Machine-learning estimates, not calculations

With surrogate r2SCAN+rVV10, we obtain for a film of Ca(111) on Al-terminated Ti2AlN(0001) (211 MAX type) (remark: this method has passed no lab check, and failed one on pairs that react) a work of separation of 1.73 J/m².

With surrogate r2SCAN+rVV10, we obtain for the CsCl-type TmTl(111)/B2 ErMg(111) interface a work of separation of 2.61 J/m².

Calculations on the trigonal Ni2In3(10-10)/zircon-type NbBO4(110) interface with surrogate r2SCAN+rVV10 (remark: this method failed a lab check: work of separation) yield a work of separation of 1.13 J/m².

Calculations on the bcc Nb(110)/monoclinic Li3TaO4(001) interface with surrogate r2SCAN+rVV10 (remark: this method failed a lab check: work of separation) yield a work of separation of 1.36 J/m².